Approximate values from a learned model.

| Compound | Space group | Functional | Mean electron effective mass [m_e] |
|---|---|---|---|
| Si$_{20}$H$_{18}$Cl$_{4}$N$_{8}$Pd$_{2}$ | P-1 | ML-r2SCAN+rVV10 | 2.51 |